Q: What does ML-r²SCAN+rVV10 give for Y₂Te₅O₁₃ (P1̄)?
A: The energy separation ΔE to the next valence band is 0.105 eV.

Q: What does ML-r²SCAN+rVV10 give for yttrium oxyfluoride (Cm)?
A: The energy separation ΔE to the next valence band is 0.179 eV.